Estimated by a model fitted to DFT

surrogate r2SCAN+rVV10 predicts that tetragonal MnIr (110)/tetragonal CuBSe2 (103) (remark: this method failed a lab check: work of separation) has an ideal work of separation of 2.11 J m-2.
surrogate r2SCAN+rVV10 predicts that cubic TbHg (110)/cubic TaRuSb (110) (remark: this method failed a lab check: work of separation) has an ideal work of separation of 2.63 J m-2.
surrogate r2SCAN+rVV10 predicts that tetragonal copper dialuminide (110)/trigonal MgO2H2 (0001) (remark: this method failed a lab check: work of separation) has an ideal work of separation of 0.77 J m-2.
surrogate r2SCAN+rVV10 gives rhombohedral iridium trifluoride (10-14)/hexagonal silver cobalt oxide (0001) an ideal work of separation of 1.95 J m-2.
surrogate r2SCAN+rVV10 gives monoclinic Pd7Se2 (10-1)/cubic CsHgF3 (100) (remark: this method failed a lab check: work of separation) an ideal work of separation of 1.3 J m-2.
surrogate r2SCAN+rVV10 gives cubic lithium (111)/orthorhombic Gd3NbO7 (111) (remark: this method failed a lab check: work of separation) an ideal work of separation of 1.84 J m-2.
surrogate r2SCAN+rVV10 gives berlinite-type gallium phosphate (01−12) covered by gallium (010) (remark: this method failed a lab check: a work of adhesion's change between two substrates) an ideal work of separation of 1.08 J m-2.
surrogate r2SCAN+rVV10 gives cubic YPt3 (110)/tetragonal pentamolybdenum trisilicide (110) an ideal work of separation of 4.43 J m-2.